Approximate values from a learned model for materials that may not exist (not first-principles results)

Q: What does ML-DFT-r2SCAN give for the (212) surface of KPdGa6 (space group P4/mmm)?
A: The surface energy is 0.8 J/m2.

Task: estimate the ML-DFT-r2SCAN result for the (102) surface of BaVS3 (space group Pnma) (from the bulk band edges).
Answer: ionization energy 4.8 eV

Q: What does ML-DFT-r2SCAN give for Co$_{27}$Fe$_{64}$P$_9$ glass (remark: a learned potential made the glass)?
A: The density is 7.7 g/cm³.

Task: estimate the ML-r²SCAN+rVV10 with HSE06 band edges result for substitutional N on the S site in orthorhombic Mg$_4$STe$_3$ (space group #31) (remark: further charges may be stable).
Answer: transition level above valence band (0/-1) 0.5 eV

Q: What does ML-r²SCAN+rVV10 with HSE06 band edges give for the potassium magnesium fluoride (110) (cubic perovskite type)/tantalum(110) interface?
A: The electron barrier is 2.9 eV.

Task: estimate the ML-r²SCAN+rVV10 result for a monoclinic Mo$_{15}$O$_{56}$PTcZn$_7$(31$\bar{2}$) slab (space group #15).
Answer: ionization energy 6.3 eV

Q: What does ML-r²SCAN+D3 give for amorphous Ge44Te56 (remark: a learned potential made the glass)?
A: The predicted gap without tail states is 0.9 eV.

Q: What does ML-DFT-r2SCAN give for SrCrTeO6 (space group P312)?
A: The static permittivity is 12.

Q: What does ML-r²SCAN with HSE06's shift give for amorphous Sr$_{0.84}$Ti$_{0.16}$O$_{1.16}$ (remark: a learned potential made the glass; this method failed a lab check)?
A: The predicted Tauc gap is 4.2 eV.

Q: What does ML-DFT-HSE06 give for the (011) surface of K2HfO3 (space group Pnma) (from the bulk band edges)?
A: The ionization energy is 4.5 eV.

Task: estimate the ML-r²SCAN with HSE06 band edges result for Ge on P's site in CoP3 (space group Im-3) (remark: further charges may be stable).
Answer: transition level above valence band (0/-1) 0.0 eV

Task: estimate the ML-r²SCAN+rVV10 result for amorphous Al$_{0.8}$In$_{0.2}$O$_{1.5}$ (remark: a learned potential made the glass).
Answer: formation energy -2.9 eV/atom

Q: What does ML-DFT-HSE06 give for substitutional Ta on the W site in monoclinic O$_3$W (space group #14) (remark: further charges may be stable)?
A: The transition level above valence band (0/-1) is 0.8 eV.

Task: estimate the ML-r²SCAN+rVV10 result for a strontium nitride bromide (0001)/ruthenium diphosphide (001) stack (remark: this method failed a lab check).
Answer: work of separation 0.5 J/m²

Q: What does ML-HSE06 + SOC give for Al0.5Ga0.5P/AlAs0.9375P0.0625 on Ge(110) (remark: this method failed a lab check)?
A: The electron barrier from the first layer into the second is 0.1 eV.

Q: What does ML-DFT-r2SCAN give for tetragonal Cu$_2$MgP$_2$ (space group #127)?
A: The phonon-limited resistivity at 300 K is 32 μΩ cm.

Q: What does ML-r²SCAN+rVV10 give for double-layer Zr$_2$PTe$_2$ (remark: this method failed a lab check)?
A: The work of separation is 0.36 J/m².

Q: What does ML-r²SCAN+rVV10 with HSE06 band edges give for a gallium antimonide (110)/tetragonal barium titanate (110) junction?
A: The valence offset (film less substrate) is 3.3 eV.

Q: What does ML-DFT-r2SCAN give for rhombohedral La$_2$Rh$_2$TeZnZr$_3$ (space group #146)?
A: The predicted band gap is 0.0 eV.

Task: estimate the ML-r²SCAN+rVV10 result for a monoclinic As$_4$B$_4$F$_4$H$_{16}$(10$\bar{1}$) slab (space group #11).
Answer: surface energy 0.1 J/m2

Task: estimate the ML-DFT-r2SCAN result for amorphous Si65Y22Al13 oxide (remark: a learned potential made the glass).
Answer: formation energy -3.1 eV/atom

Task: estimate the ML-DFT-r2SCAN result for a cubic MgTc(100) slab (space group #221).
Answer: work function 3.4 eV

Q: What does ML-r²SCAN+rVV10 give for Ge2FeScTe4 (space group I-4)?
A: The predicted band gap is 0.2 eV.

Q: What does ML-r²SCAN with HSE06 band edges give for N vacancy in RaTa2PbN2O4 (space group P31) (in the growth that favours it most) (remark: further charges may be stable)?
A: The formation energy with Fermi level in mid gap is 1.0 eV.